ML estimates:

ML-r2SCAN+rVV10 with HSE06 band edges gives the ScPt(111)/SiO₂(100) (P4₁2₁2) contact (remark: this method failed a lab check) an n-type Schottky barrier of 2.72 eV.
ML-r2SCAN+rVV10 with HSE06 band edges predicts that the LiGa(110)/t-ZrO₂(001) contact (remark: this method failed a lab check) has an n-type Schottky barrier of 1.01 eV.
ML-r2SCAN+rVV10 with HSE06 band edges predicts that the YZn(111)/Pb₂OClF(001) contact, coincidence cell 4 (remark: this method failed a lab check) has an n-type Schottky barrier of 0.41 eV.
ML-r2SCAN+rVV10 with HSE06 band edges gives Fm-3m NbN(100) on I-4 ZnGa2S4(100) (remark: this method failed a lab check) an n-type Schottky barrier of 1.29 eV.
ML-r2SCAN+rVV10 with HSE06 band edges predicts that Fm-3m Ir(111) on Fm-3m Rb2SnCl6(111) (remark: this method failed a lab check) has an n-type Schottky barrier of 0.44 eV.
ML-r2SCAN+rVV10 with HSE06 band edges gives the CoAl(110)/AlGaN₂(100) [wurtzite (11-20)] contact (remark: this method failed a lab check) an n-type Schottky barrier of 1.92 eV.
ML-r2SCAN+rVV10 with HSE06 band edges gives the NbIr(110)/MnF₂(101) contact (remark: this method failed a lab check) an n-type Schottky barrier of 2.35 eV.
ML-r2SCAN+rVV10 with HSE06 band edges predicts that Pm-3m ErMg(100) on I-42d CdSnAs2(110) (remark: this method failed a lab check; 4f levels left out) has an n-type Schottky barrier of -0.35 eV.